Within ML-r²SCAN, Ag3As2O7 (P21/c) is found to have an elastic stiffness C11 of 84 GPa.